{"formula": "FrNiF₃(101̄4)", "sg": "R3̄m", "xc": "ML-r²SCAN+U", "mean of the two principal surface stresses (tension positive) [N/m]": 0.37}
{"formula": "AgBa₂InSe₄(010)", "sg": "Cm", "xc": "ML-r²SCAN+rVV10", "mean of the two principal surface stresses (tension positive) [N/m]": 0.26}
{"formula": "CdHfAs₂(110)", "sg": "I4̄2d", "xc": "ML-r²SCAN+rVV10", "mean of the two principal surface stresses (tension positive) [N/m]": 0.86}
{"formula": "BaNi₂P₂(001)", "sg": "I4/mmm", "xc": "ML-r²SCAN", "mean of the two principal surface stresses (tension positive) [N/m]": 0.92}